Estimates for ideal, clean interfaces

{"compound": "IrGe(001)/ZrB12(100) interface", "method": "estimated r2SCAN+rVV10", "ideal work of separation (W_sep) [J/m²]": 3.1}